# A fitted model's guesses for materials that may not exist

ML-r2SCAN+rVV10 with HSE06 band edges predicts that Re(0001) on YVO4(110) (zircon structure) has an n-type Schottky barrier of 0.4 eV.